Surrogate-model predictions for materials that may not exist (not calculations).

Compound	Functional	Remark	Work of interfacial separation [J m⁻²]
R-3m Y2C(0001) on Pm-3n Nb3Te(110)	ML-r2SCAN+rVV10	this method failed a lab check	2.60
Ru$_{4}$Si$_{3}$(001) (Pnma)/SrTiO$_{3}$(110) (Pm$\bar{3}$m) junction	ML-r2SCAN+rVV10	this method failed a lab check	1.57
KLaO$_{2}$(0001) (R$\bar{3}$m)/LaZn$_{5}$(10$\bar{1}$0) (P6/mmm) junction	ML-r2SCAN+rVV10	this method failed a lab check	0.82
ZnS(110) (F$\bar{4}$3m)/SrCaSn(100) (Pnma) junction	ML-r2SCAN+rVV10	this method failed a lab check	0.96
ScAl$_{3}$(100) (Pm$\bar{3}$m)/VP(10$\bar{1}$0) (P6$_{3}$/mmc) junction	ML-r2SCAN+rVV10	this method failed a lab check	2.28
PtTe$_{2}$(0001) (P$\bar{3}$m1)/SnTe(100) (Fm$\bar{3}$m) junction	ML-r2SCAN+rVV10	this method failed a lab check	0.44
GeSe(001) (Pnma)/Au(111) (Fm$\bar{3}$m) junction	ML-r2SCAN+rVV10	this method failed a lab check	0.96
FeCo(110) (Pm$\bar{3}$m)/Si(110) (Fd$\bar{3}$m) junction, coincidence cell 3	ML-r2SCAN+rVV10	this method failed a lab check	3.73
HfGe$_{2}$(010) (Cmcm)/Al$_{2}$Ru$_{4}$O$_{11}$(100) (C2/c) junction	ML-r2SCAN+rVV10	this method failed a lab check	3.35
LaPt$_{2}$(110) (Fd$\bar{3}$m)/Bi$_{2}$Se$_{3}$(0001) (R$\bar{3}$m) junction, coincidence cell 2	ML-r2SCAN+rVV10	this method failed a lab check	1.66
Fm-3m HfO2(110) on Fm-3m KCl(100)	ML-r2SCAN+rVV10	this method failed a lab check	0.55
Pt$_{2}$Si(112) (I4/mmm)/AuSn(10$\bar{1}$0) (P6$_{3}$/mmc) junction	ML-r2SCAN+rVV10	this method failed a lab check	1.94